Surrogate-model predictions for known or invented materials.

ML-DFT-r2SCAN gives HfV3C (space group Pnma) a colour CIELAB (L*) of 78.1.
ML-DFT-r2SCAN predicts that CaTiAgAu (space group F-43m) has a colour CIELAB (L*) of 75.6.